{"compound": "HfTiZn2FeMoPd", "space_group": "Cmm2, no. 35", "system": "vacancy-mediated Zn self-diffusion, path: the easiest", "method": "ML-r2SCAN on a learned potential's paths", "migration barrier [eV]": 0.8}
{"compound": "hafnium carbide (HfC)", "space_group": "Fm-3m, no. 225", "system": "interstitial C (C(i)) diffusion, path: the easiest", "method": "ML-r2SCAN on a learned potential's paths", "migration barrier [eV]": 0.6}
{"compound": "silver indium telluride (AgInTe2)", "space_group": "R-3m, no. 166", "system": "interstitial Ag (Ag(i)) diffusion, path: the easiest", "method": "ML-r2SCAN on a learned potential's paths", "migration barrier [eV]": 0.1}
{"compound": "sodium tin telluride (Na3SnTe4)", "space_group": "Pm-3m, no. 221", "system": "vacancy-mediated Te self-diffusion, ion charge: -2, path: the easiest", "method": "ML-r2SCAN+rVV10 on a learned potential's paths", "migration barrier [eV]": 0.6}
{"compound": "MgSn2O2(PO4)2", "space_group": "Fdd2", "system": "O migration by the vacancy mechanism, charge: -2, path: the easiest", "method": "ML-HSE06 on a learned potential's paths", "migration barrier [eV]": 0.7}
{"compound": "niobium oxide (Nb2O3)", "space_group": "Pnma, no. 62", "system": "interstitial O (O(i)) diffusion, path: the easiest", "method": "ML-r2SCAN on a learned potential's paths", "migration barrier [eV]": 1.0}
{"compound": "MgIrAu2 intermetallic", "space_group": "P21/c, no. 14", "system": "interstitial Mg (Mg(i)) diffusion, path: the easiest", "method": "ML-r2SCAN on a learned potential's paths", "migration barrier [eV]": 0.7}
{"compound": "zinc aluminum selenide (Zn2Al2Se5)", "space_group": "Cmc21, no. 36", "system": "vacancy-mediated Al self-diffusion, ion charge: 1, path: the easiest", "method": "ML-r2SCAN+rVV10 on a learned potential's paths", "migration barrier [eV]": 1.1}
{"compound": "B3 MgO", "system": "vacancy-mediated O self-diffusion, ion charge: -2, path: the easiest", "method": "ML-HSE06 on a learned potential's paths", "migration barrier [eV]": 1.8}
{"compound": "BaRe(SiO4)2", "space_group": "C2/m, no. 12", "system": "vacancy-mediated Ba self-diffusion, ion charge: 2, path: the easiest", "method": "ML-HSE06 on a learned potential's paths", "migration barrier [eV]": 1.9}
{"compound": "Ca2MgWO6", "space_group": "P21/c", "system": "O migration by the vacancy mechanism, charge: -2, path: the easiest", "method": "ML-r2SCAN on a learned potential's paths", "migration barrier [eV]": 1.3}
{"compound": "ZnF2", "space_group": "P42/mnm", "system": "Zn migration by the vacancy mechanism, charge: 2, path: the easiest", "method": "ML-r2SCAN on a learned potential's paths", "migration barrier [eV]": 0.8}